ordered Ca3Sb0.5P1.5 in No. 11
functional: ML-r²SCAN+rVV10
remark: without LO-TO splitting
highest-frequency Γ mode without LO–TO splitting: 315 1/cm

hexagonal Hf(10-10)/tetragonal YPO4(100) interface
functional: ML-r²SCAN+rVV10 with HSE06 band edges
remark: this method failed a lab check
n-type Schottky barrier: 2.53 eV